Output of a DFT surrogate (not first-principles results).

ML-HSE06 run on a-Ti–Sr–O–N (32.5 at.% Ti, 6.2 at.% Sr, 41.7 at.% O and 19.6 at.% N) (remark: a learned potential made the glass) finished: predicted band gap E_g including band-tail states = 3.0 eV
ML-r2SCAN run on BaLaHf2Ir4 (P3m1), (20-21) facet finished: work function φ = 2.8 eV